| Crystal | Symmetry | Theory | Shear modulus [GPa] |
|---|---|---|---|
| Cd4LaCo5O13 | P4/mmm, #123 | ML-r²SCAN+U | 64 |